Output of a DFT surrogate (not simulated directly)

ZnCoCuIr (P1, #1) by ML-DFT-r2SCAN => highest plasma frequency ωp in any direction 4.70 eV
IrW₂O₄ (C2/m, #12) by ML-DFT-r2SCAN => cohesion energy calculated with SO coupling 6.16 eV per atom
Zr₃FeB₇ (Cmcm, #63) by ML-DFT-r2SCAN => product of electrical resistivity ρ and carrier mean free path λ 25.7 ×10⁻¹⁶ Ω m²
HfZr₅N₆ (C2/m, #12) by ML-DFT-r2SCAN => formation energy per atom including spin-orbit coupling -1.95 eV per atom
ZnIn2Te3Se (P1) by ML-r²SCAN+rVV10 and r²SCAN => IR intensity of the most intense mode 208 km/mol
Ba2Au4Ga3In (P-4m2) by ML-DFT-r2SCAN => imaginary dielectric function ε2 (interband only) at 5 eV 6.26
Ba₃YBi₂WBrO₁₀ (C2/m, #12) by ML-DFT-r2SCAN => αh 3.8
Y2Cu7 (R-3m) by ML-DFT-r2SCAN => Fermi-level density of states 0.601 per eV per atom
LiYO₂ (P2₁/c, #14) by ML-DFT-HSE06 => refractive index anisotropy (Δn) 0.032
DyGaPb (P6̄2m, #189) by ML-DFT-r2SCAN (remark: probably metallic, and in good metals electrons carry most of the heat) => minimum lattice thermal conductivity κ_min 0.418 W/mK
Ag₅BiI₈ (I4̄, #82) by ML-r²SCAN shifted to the HSE06 gap => optical birefringence at 589 nm 0.036
Co4RuPd3 (I4/mmm) by ML-DFT-r2SCAN => 650 nm reflectance 67.9 %